Machine-learning estimates, not calculations

ML-HSE06 gives a Ce vacancy beside Re replacing a Ce atom in ceria (CeO2) (remark: shallow levels aren't counted) a ε(-1/-2) − E_V of 3.02 eV.

ML-HSE06 predicts that a complex of Pd substituting for C and Zn at a C site in 4H-SiC [P63mc] (remark: shallow levels aren't counted) has a -2/-3 thermodynamic level (from VBM) of 2.81 eV.

estimated r2SCAN gives P_i [+3] in Al2O3 (θ-phase) a migration barrier of 1.84 eV.

ML-HSE06 predicts that a nearest-neighbor pair of a chromium interstitial and boron on the carbon site in diamond has a Fermi-level-dependent binding energy at the conduction band's bottom of 0 eV.

ML-estimated HSE06 gives a complex of a Li atom occupying a Ga site and a Sb_Ga substitution in β-Ga2O3 [C2/m] a binding energy (positive if they attract) (between neutral defects) of 5.7 eV.

estimated HSE06 predicts that Al on Si's site next to interstitial Be in α-quartz SiO2 (remark: shallow levels aren't counted) has a thermodynamic +1/-1 level above the valence band of 6.19 eV.

estimated HSE06 predicts that Ag at a site normally held by Si as a nearest neighbour of the B_Si substitutional defect in zinc-blende SiGe [F-43m] (an ordered alloy) has a binding energy (positive if they attract) (between neutral defects) of 0.42 eV.

surrogate r2SCAN gives the Si interstitial in charge state +4 in CaF2 (fluorite-type) an energy barrier for diffusion (excluding formation) of 2.3 eV.

ML-estimated HSE06 gives Si substituting for Ga next to Ti replacing a Ga atom in wurtzite GaN a binding energy in the neutral charge state of 0.08 eV.

ML-estimated HSE06 gives the La_W-O_S complex in bulk 2H-WS2 (remark: shallow levels aren't counted) a transition level above valence band (-1/-2) of 1.07 eV.

estimated HSE06 gives Te on O's site next to a vacancy of Hf in polar orthorhombic HfO2 [Pca21] a reaction energy gain for Te_O(0) + v_Hf(-2) → Te_O–v_Hf(-2) of 4.65 eV.

ML-estimated r2SCAN predicts that Be on interstitial sites [0] in CdTe [F-43m] (zinc-blende) has a migration barrier of 0.66 eV.

ML-estimated HSE06 predicts that the Ti_Zn–V_Zn complex in the -2 charge state in ZnS [F-43m] (zinc-blende) has a migration barrier of 1.53 eV.

ML-estimated HSE06 gives Ru_i^+1 in silicon a migration barrier of 1.04 eV.

estimated HSE06 predicts that the nearest-neighbour pair of Mo substituting for Al and Hf on the Al sublattice in 2H-AlN has a fixed-charge binding energy (q = -1) of 1.34 eV.

ML-HSE06 gives the nearest-neighbour pair of a single C atom replacing O and substitutional Cd on the Si site in hafnon, HfSiO4 a binding energy for C_O(+6) + Cd_Si(0) → C_O–Cd_Si(+6) of 3.26 eV.

ML-HSE06 predicts that a single Mg atom replacing Si next to a single Li interstitial in β-Si3N4 has a pair binding energy (Mg_Si(-2) + Li_i(+1) → Mg_Si–Li_i(-1)) of 1.65 eV.

surrogate HSE06 gives lanthanum at an yttrium site beside hafnium in place of one yttrium atom in cubic Y2O3 [Ia-3] a pair binding energy at total charge +1 of 0.1 eV.

ML-estimated HSE06 predicts that the first-neighbour pair formed by an empty Cu lattice site and Be at an interstitial site in cuprite Cu2O has a binding energy at E_F = the conduction band's bottom of 1.47 eV.

surrogate HSE06 gives a complex of the Mn_i defect and a vacancy left by a missing O atom at nearest-neighbour separation in bixbyite In2O3 (remark: shallow levels aren't counted) a position of the +4/+3 level above the VBM of 1.17 eV.

ML-predicted HSE06 predicts that Be on La's site next to interstitial Cu in rhombohedral LaAlO3 (remark: shallow levels aren't counted) has a thermodynamic 0/-2 level above the valence band of 4.77 eV.

estimated HSE06 gives the Mn_Al-Mo_Al pair in zinc-blende AlAs (remark: shallow levels aren't counted) a ε(+2/+1) − E_V of 0.18 eV.

surrogate HSE06 gives interstitial Cr next to interstitial N in 2H-MoS2 [P63/mmc] (remark: shallow levels aren't counted) a location of ε(+1/0) above the valence band edge of 1.26 eV.

ML-predicted HSE06 predicts that a nearest-neighbor pair of a F atom occupying a N site and B on the N site in h-BN [P63/mmc] has a complex binding energy, B_N(-2) + F_N(0) → B_N–F_N(-2) of 1.47 eV.